Machine-learning estimates, not calculations

| compound | space group | system | method | binding energy (positive if they attract) (Li_Ga(-2) + O_i(0) → Li_Ga–O_i(-2)) [eV] |
|---|---|---|---|---|
| beta-Ga2O3 | C2/m | interstitial O atom and the Li_Ga substitutional defect on neighbouring sites | estimated HSE06 | 0.6 |